Estimated by a model fitted to DFT

Y(0001) on a Ti-terminated Ti₅Si₃(0001) substrate by estimated r²SCAN+rVV10 (remark: this method has passed no lab check, and failed one on pairs that react) -> work of separation 2.66 J/m2
orthorhombic YGe₃(001) with a hexagonal Co(101̄0) overlayer by estimated r²SCAN+rVV10 -> work of separation 3.09 J/m2
Pm-3m Ti3AlC(100) on R-3c AlF3(11-20) by estimated r²SCAN+rVV10 (remark: this method failed a lab check: work of separation) -> work of separation 0.98 J/m2
cubic PrN(100) with a rhombohedral BaGeF₆(101̄0) overlayer by estimated r²SCAN+rVV10 -> work of separation 0.68 J/m2
orthorhombic HfGe₂(001) with a trigonal PtTe₂(0001) overlayer by estimated r²SCAN+rVV10 -> work of separation 0.94 J/m2
tetragonal CdSnP₂(101) with a hexagonal BaAg₅(101̄0) overlayer by estimated r²SCAN+rVV10 (remark: this method failed a lab check: work of separation) -> work of separation 1.58 J/m2
tetragonal Rb₂HgO₂(101) with a tetragonal YSi₂(001) overlayer by estimated r²SCAN+rVV10 (remark: this method failed a lab check: work of separation) -> work of separation 0.61 J/m2
tetragonal TaNi₂(112) with a cubic LaNi₂(111) overlayer by estimated r²SCAN+rVV10 -> work of separation 3.44 J/m2